Estimated by a model fitted to DFT

We ran ML-HSE06 hybrid DFT on the Sn_Hf-Ti_Hf complex in ferroelectric orthorhombic hafnium dioxide and found that its association energy ((Sn_Hf-Ti_Hf)⁺ from Sn_Hf⁰ + Ti_Hf⁺, isolated defects minus complex) is 0.14 eV.
When B on Zn's site next to Ga on Zn's site in zinc-blende ZnTe is calculated with estimated HSE06 hybrid DFT, the association energy (Fermi level at the valence band maximum, isolated defects minus complex) is -0.11 eV.